In2AlFe in P63/m, hexagonal by ML-DFT-r2SCAN => Debye-averaged speed of sound 2.72 km/s
YRh2Zn3 in P6/mmm, hexagonal by ML-DFT-r2SCAN => Debye-averaged speed of sound 2.65 km/s
Ti4Co3FeO12 in P-1, triclinic by ML-r2SCAN+U => Debye-averaged speed of sound 4.47 km/s
VPd2Cu in I4/mmm, tetragonal by ML-DFT-r2SCAN => Debye-averaged speed of sound 3.09 km/s